Rough figures, taken from calculations and perturbed at random.

The approximate DFT (r2SCAN) functional places the segregation energy (from the interior of Si) for Na in an interfacial interstitial site of the Si<sub>0.75</sub>Ge<sub>0.25</sub>/Si(001) heterostructure (impurity sheet density 0.84×10¹⁴ cm⁻²) (remark: the alloy is an ordered stand-in) at about -0.13 eV.
For migration of the Cu interstitial in bulk 2H-tungsten diselenide (P6<sub>3</sub>/mmc, singly positive), approximate DFT (r2SCAN) gives the migration barrier (within the (0 0 1) plane) as about 0.8 eV.
For the O–O complex (O<sub>P</sub>–O<sub>P</sub>) in indium phosphide, we find the approximate DFT (r2SCAN) binding energy (positive if they attract) (O_P(+1) + O_P(+1) → O_P–O_P(+2)) to be about -0.10 eV.
For Si0.34375Ge0.65625/Ge on Si0.34375Ge0.65625(001), the approximate HSE06 + SOC electron barrier from the first layer into the second is about -0.27 eV.
Approximate hybrid DFT (HSE06) puts the metastable transition level below conduction band (+1/0) for the C–Hf complex (C<sub>O</sub>–Hf<sub>In</sub>) in cubic indium oxide at about 0.51 eV.
For a system consisting of sample 2 of the contact of amorphous Mo<sub>0.33</sub>Si<sub>0.67</sub> on silicon with Si replaced by Sn at plane 2, site 1 (4 Si neighbours), the approximate HSE06 (Ansatz, unrelaxed, k points: 2, spin orbit: False) segregation energy from the bulk is -0.3 eV.
